At the ML-r²SCAN level, Hg2Na3Cl2F5 (space group I4/mmm) shows a ΔHf of -2.07 eV per atom.
At the ML-r²SCAN level, In3Re deposited on amorphous Al2O3 (remark: a learned potential made the glass; this method failed a lab check) shows a Φm,eff of 4.02 eV.
According to ML-r2SCAN+U, the (0001) surface plane of BaNi3V2O10H2 (space group R-3m) (from the bulk band edges) has an ionization energy of 4.90 eV.
According to ML-r²SCAN, AuCo2ZnRbF11 (space group I-42m) has a ΔHf of -2.17 eV per atom.
According to ML-r²SCAN, MgScN (space group F-43m) has a ΔHf of -1.11 eV per atom.
According to ML-r2SCAN+rVV10, C16H12F3NO4S (space group I4mm) has a mh* of 9.7 m_0.
At the ML-r2SCAN+rVV10 level, a-Sb62Te26Se12 (remark: a learned potential made the glass) shows a density (d) of 5.94 g/cc.
According to ML-r²SCAN, WTa2Sr4O12 (space group R3m) has a static dielectric constant ε0 of 60.0.
According to ML-r2SCAN+D3, a-S39Se38As18Ge5 (remark: a learned potential made the glass) has a predicted bandgap without tail states of 1.92 eV.
According to ML-r2SCAN with HSE06's shift, amorphous Te40Sc19S41 (remark: a learned potential made the glass; this method failed a lab check) has a predicted band gap energy by the Tauc method of 1.00 eV.
At the ML-r2SCAN+rVV10 with HSE06 band edges level, a Si-for-Ga substitution in Ga2Ag2TeSe3 (space group C2) (remark: further charges may be stable) shows an ε(+/0) − Ev of 1.36 eV.
At the ML-r²SCAN level, the (110) surface of Y2Sn2S7 (space group Fd-3m) shows a surface energy σ of 0.64 J/m².
At the ML-r²SCAN level, PtBi2LaClO6 (space group C2/m) shows a ΔHf of -1.73 eV per atom.
At the ML-r2SCAN+rVV10 level, I41/a SrWO4(112) on F-43m CdSe(110) (remark: this method failed a lab check) shows a W_sep of 0.56 J/m².
According to ML-r2SCAN with HSE06 band edges, a ScAu/ZnO(000-1) stack (remark: this method failed a lab check) has a Schottky barrier height for electrons of -0.05 eV.
At the ML-r²SCAN level, Au8Al8YLa7 (space group P-4m2) shows a predicted energy gap of 0.00 eV.
According to ML-r²SCAN, PbGeS4 (space group P21/c) has an ε∞ of 6.51.
At the ML model of the study of adsorption in HSE06 (starting from r2SCAN's structures) level, the (100) surface plane of NiAg2Sb2 (space group P21/m) shows a ΔE_H* (HSE06) of 0.20 eV.
According to ML-r²SCAN, HfAsN3 (space group C2/c) (at 300 K) has a phonon thermal conductivity of the isotopically pure crystal of 7.2 W/m·K.
At the ML-r2SCAN+rVV10 with HSE06 band edges level, Fdd2 Au2O3(010) on R-3m YOF(0001) shows an Ev(Au2O3) - Ev(YOF) of 0.56 eV.
According to ML-r2SCAN+rVV10, HfCe2Ca3As6 (space group C2/m) has an average electron effective mass of 10.2 m_0.
At the ML-r2SCAN with HSE06 band edges level, a Nb/SiGe(100) stack (remark: this method failed a lab check) shows a Schottky barrier height for electrons of 0.54 eV.
At the ML-r2SCAN+U level, Mo4CuLa3O15 (space group C2/m) shows a K0 of 117 GPa.
According to ML-r2SCAN with HSE06 band edges, an YIr/ZnO(000-1) stack (remark: this method failed a lab check) has a Schottky barrier height for electrons of 0.05 eV.
At the ML-r2SCAN+rVV10 with HSE06 band edges level, Cu3NbSe4(110)/Ga2Se3(010) shows an Ev(Cu3NbSe4) - Ev(Ga2Se3) of 0.27 eV.
According to ML-r2SCAN with hybrid band edges, amorphous Y0.9La0.1O1.29N0.14 on a Ge substrate (remark: a learned potential made the glass; this method failed a lab check) has a CBO (Y0.9La0.1O1.29N0.14 relative to Ge) of 2.15 eV.
At the ML-r2SCAN+rVV10 with HSE06 band edges level, Fm-3m GeTe(100) on Pm-3m BaSnO3(110), fit 2 shows an Ev(GeTe) - Ev(BaSnO3) of 3.21 eV.
At the ML-HSE level, Pd2SBr (space group R-3m) shows a predicted energy gap of 0.00 eV.
According to ML-r2SCAN+rVV10, the Au(110)/Cu(111) interface, fit 2 (remark: this method failed a lab check) has a W_sep of 2.82 J/m².
According to ML-r2SCAN with HSE06's shift, amorphous Sb23In9Se68 (remark: a learned potential made the glass; this method failed a lab check) has a predicted band gap energy by the Tauc method of 1.24 eV.
According to ML-r²SCAN, Ag2CuAsS4 (space group I-4) has a static dielectric constant ε0 of 12.5.
According to ML-r2SCAN+rVV10, monolayer PdS2 on ZrN(100) has an energy per unit area to separate the interface into unrelaxed slabs of 2.77 J/m².